| Formula | Space group | Theory | ε_2^inter(0.75 eV) |
|---|---|---|---|
| Zn₉Hf₂La₃Ge₇ | P3m1 | ML-r2SCAN | 25.6 |
| Ta2Pd3Pt4 | C2/m | ML-r2SCAN | 38.8 |
| TeFe₂Al | P6₃/mmc | ML-r2SCAN | 21.9 |
| BiCrMg₁₄ | Amm2 | ML-r2SCAN | 104 |